# Surrogate-model predictions for possibly hypothetical materials (not simulated directly)

When Cr$_{2}$AlSbSe$_{5}$ (Pc, no. 7) (at 300 K) is calculated with ML-r2SCAN+rVV10, the isotopically pure lattice thermal conductivity is 2.45 W/(m K). We ran ML-DFT (r2SCAN) on MgSr$_{2}$H$_{6}$ (Fm-3m, no. 225) (at 300 K) and found that its isotopically pure lattice thermal conductivity is 10.1 W/(m K). We ran ML-r2SCAN+rVV10 on Cs3P7 (Cm) (temperature: 300) and found that its mean lattice thermal conductivity with one isotope of each element at 300 K by the Boltzmann equation in r2SCAN is 0.34 W/(m K). When SnZn$_{3}$Cs$_{2}$P$_{4}$ (Cm, no. 8) is calculated with ML-DFT (r2SCAN), the mean lattice thermal conductivity with one isotope of each element at 300 K by the Boltzmann equation in r2SCAN is 2.14 W/(m K).